Ba3Ca6Mn2Ag9Pd16 [C222] was studied in ML-r2SCAN, where its predicted E_gap equals 0.0 eV. GeIr2O8Pb [Cmmm, no. 65] (temperature: 300) was studied in ML-r2SCAN+rVV10, where its isotope-pure κph at T = 300 K, averaged over directions (BTE, r2SCAN) equals 17 W/(m·K). Within ML-HSE06, amorphous Sb17Ge18Si16Te49 (remark: a learned potential made the glass) is found to have a predicted E_gap (excl. tail states) of 1.4 eV. Bi4MnO7 [C2/m, no. 12] was studied in ML-r2SCAN and PBEsol+U, where its εs equals 48. The (Zn_Te + Te_Zn) defect complex in Al2Te4Zn [I-42m, no. 121] (charge: 0) was studied in ML-r2SCAN+rVV10, where its site-exchange energy for two neighboring atoms equals 4.4 eV. Within ML-r2SCAN, RaNi4F12 [Im-3m] is found to have a formation energy from the elements of -2.4 eV/atom. CuNaO2(100) [P2_1/m, no. 11] was studied in ML-r2SCAN+U, where its IP equals 5.7 eV. Within ML-r2SCAN+rVV10, amorphous In47Sn20Ag19Zn14 oxide (remark: a learned potential made the glass) is found to have a ρ of 6.8 g cm⁻³.